Estimates for ideal, clean interfaces

tetragonal TaTe4 (100) with a rhombohedral Pt3Te4 (0001) overlayer by ML-predicted r²SCAN+rVV10 => separation work 0.36 J/m²
L10 MnPt (110) with a tetragonal TaAs (103) overlayer by ML-predicted r²SCAN+rVV10 => separation work 2.74 J/m²
Au (111)/TaN-terminated Ta2N (10−11) interface by ML-predicted r²SCAN+rVV10 (remark: this method has passed no lab check, and failed one on pairs that react) => ideal work of separation (W_sep) 2.54 J/m²
orthorhombic CaAg (001) with a hexagonal WB2 (10-12) overlayer by ML-predicted r²SCAN+rVV10 => separation work 2.38 J/m²
Tl (0001)/NiSi (111) interface by ML-predicted r²SCAN+rVV10 (remark: this method has passed no lab check, and failed one on pairs that react) => ideal work of separation (W_sep) 1.47 J/m²
rhombohedral RbTbSe2 (10-11) with a hexagonal Ti (10-11) overlayer by ML-predicted r²SCAN+rVV10 (remark: this method failed a lab check: work of separation) => separation work 1.48 J/m²
Pm-3m Pd3Sn(100) on I4/mmm Sr2ZnN2(001) by ML-predicted r²SCAN+rVV10 (remark: this method failed a lab check: work of separation) => separation work 1.54 J/m²
hexagonal Hf (0001) with a C40 TaGe2 (10-10) overlayer by ML-predicted r²SCAN+rVV10 => separation work 3.86 J/m²
Pbam Pb3O4(100) on Fm-3m SrTe(100) by ML-predicted r²SCAN+rVV10 => separation work 0.7 J/m²
P-31m Ta2N(11-2-1) on Cmcm TaB(111) by ML-predicted r²SCAN+rVV10 => separation work 4.45 J/m²
fcc Rh (111) with a CaCu5-type ThIr5 (0001) overlayer by ML-predicted r²SCAN+rVV10 => separation work 5.04 J/m²
rhombohedral Y2C (0001) with a tetragonal TiAl3 (112) overlayer by ML-predicted r²SCAN+rVV10 => separation work 2.48 J/m²
cubic PdCu3 (110) with a hexagonal Ru (10-10) overlayer by ML-predicted r²SCAN+rVV10 => separation work 3.87 J/m²
orthorhombic K2Se3 (010) with a monoclinic Pd7Se2 (10-1) overlayer by ML-predicted r²SCAN+rVV10 (remark: this method failed a lab check: work of separation) => separation work 1.34 J/m²
bcc Na (111) with a cubic Pd3Sn (111) overlayer by ML-predicted r²SCAN+rVV10 => separation work 1.5 J/m²
Sr (111)/LaOBr (001) interface by ML-predicted r²SCAN+rVV10 (remark: this method failed a lab check: a work of adhesion's change between two substrates) => ideal work of separation (W_sep) 0.4 J/m²
hexagonal LaBr3 (10-10) with a trigonal Ag2BaS2 (10-11) overlayer by ML-predicted r²SCAN+rVV10 => separation work 0.32 J/m²
tetragonal SnO (001) with a hexagonal NdGa2 (10-12) overlayer by ML-predicted r²SCAN+rVV10 (remark: this method failed a lab check: work of separation) => separation work 0.95 J/m²
rock-salt LiF (100) with a trigonal CuScS2 (11-20) overlayer by ML-predicted r²SCAN+rVV10 => separation work 0.54 J/m²
tetragonal CrO2 (100) with a tetragonal NbAs (101) overlayer by ML-predicted r²SCAN+rVV10 => separation work 1.85 J/m²
tetragonal PdHg (110) with an orthorhombic ZrSi (010) overlayer by ML-predicted r²SCAN+rVV10 => separation work 2.2 J/m²
fluorite-type RaF2 (111) with a cubic CoAl (110) overlayer by ML-predicted r²SCAN+rVV10 (remark: this method failed a lab check: work of separation) => separation work 0.94 J/m²
Im-3m W(110) on P63/mcm Sc5Ge3(10-11) by ML-predicted r²SCAN+rVV10 => separation work 3.21 J/m²
orthorhombic GeSe (100) with a tetragonal LaCuOS (102) overlayer by ML-predicted r²SCAN+rVV10 => separation work 0.69 J/m²